## ZrTl₆Cr₃P₆S₂₃ in C2/m, no. 12
ML-hybrid DFT (HSE06) results
estimated band gap E_g: 2.3 eV

## NiPbMo₂O₆ in P4/mmm, no. 123
ML-hybrid DFT (HSE06) results
estimated band gap E_g: 0.3 eV

## Ba₃Au₄Bi₄ in Immm, no. 71
ML-hybrid DFT (HSE06) results
estimated band gap E_g: 0.0 eV

## Y₂ZrMoO₈ in I4̄, no. 82
ML-hybrid DFT (HSE06) results
estimated band gap E_g: 3.9 eV

## Cs7Cu6F19 in P21/c
ML-hybrid DFT (HSE06) results
estimated band gap E_g: 4.4 eV

## C₃₂H₃₀Fe₂N₄O₂ in P1̄, no. 2
ML-hybrid DFT (HSE06) results
estimated band gap E_g: 3.2 eV

## Sr₃UN₄ in Fmm2, no. 42
ML-hybrid DFT (HSE06) results
estimated band gap E_g: 2.4 eV

## AlNbTe₂ in P3m1, no. 156
ML-hybrid DFT (HSE06) results
estimated band gap E_g: 0.2 eV

## AlTiTaO6 in P42nm
ML-hybrid DFT (HSE06) results
estimated band gap E_g: 3.6 eV

## Ba₄Pu₂NbCdO₁₂ in C2/m, no. 12
ML-hybrid DFT (HSE06) results
estimated band gap E_g: 2.6 eV

## Sr₃Ca₃Zn₄Rh₂ in Pnma, no. 62
ML-hybrid DFT (HSE06) results
estimated band gap E_g: 0.0 eV

## Sc₁₄In₃SnTe₅ in R3̄m, no. 166
ML-hybrid DFT (HSE06) results
estimated band gap E_g: 0.0 eV

## TiCoGa5 in P4/mbm
ML-hybrid DFT (HSE06) results
estimated band gap E_g: 0.0 eV

## C9H14ClNO6 in C2/c
ML-hybrid DFT (HSE06) results
estimated band gap E_g: 4.8 eV

## SbCN2S2F6 in P-1
ML-QSGW results
estimated band gap E_g: 6.2 eV

## Rb2In4Se7 in P31c
ML-hybrid DFT (HSE06) results
estimated band gap E_g: 1.9 eV

## Er3MgSnCl10 in P1
ML-DD-r2SCANH with spin-orbit coupling results
remark: 4f levels left out
estimated band gap E_g: 2.3 eV

## Ca₅Se₂S₃O₂₀ in P1̄, no. 2
ML-DD-r2SCANH with spin-orbit coupling results
estimated band gap E_g: 8.4 eV

## InIrCl₂F in P4/mmm, no. 123
ML-hybrid DFT (HSE06) results
estimated band gap E_g: 0.0 eV

## Bi₄Ga₂O₉ in P4̄2₁c, no. 114
ML-hybrid DFT (HSE06) results
estimated band gap E_g: 3.2 eV

## Ag₇O₈(RhO₃) in Fmm2, no. 42
ML-hybrid DFT (HSE06) results
estimated band gap E_g: 0.0 eV

## C₁₄H₁₂N₂O₄Pb in P1̄, no. 2
ML-hybrid DFT (HSE06) results
estimated band gap E_g: 3.6 eV

## CdBeTe₂ in Pna2₁, no. 33
ML-GW (G0W0@r2SCAN) results
estimated band gap E_g: 3.1 eV

## Na₂SnNdO(PO₄)₂ in Pnma, no. 62
ML-hybrid DFT (HSE06) results
remark: 4f levels left out
estimated band gap E_g: 2.2 eV

## Ge₂₀H₁₉Cl in P1, no. 1
ML-hybrid DFT (HSE06) results
estimated band gap E_g: 2.2 eV

## Sr₂Cu₅O₇ in Cc, no. 9
ML-hybrid DFT (HSE06) results
estimated band gap E_g: 2.7 eV

## SrBe₂Os₃Rh₃O₁₈ in P1̄, no. 2
ML-DD-r2SCANH with spin-orbit coupling results
estimated band gap E_g: 0.7 eV

## Ti₃₁S₃₂ in Cm, no. 8
ML-hybrid DFT (HSE06) results
estimated band gap E_g: 0.0 eV

## Te3O7 in C2/c
ML-HSE06+D3 results
estimated band gap E_g: 3.6 eV

## AuGeS in Pca2₁, no. 29
ML-hybrid DFT (HSE06) results
estimated band gap E_g: 0.0 eV

## MnRhZrO₅ in P1̄, no. 2
ML-hybrid DFT (HSE06) results
estimated band gap E_g: 1.6 eV

## Ba₃Sr₅Cu₅Co₃O₂₄ in P1, no. 1
ML-hybrid DFT (HSE06) results
estimated band gap E_g: 0.0 eV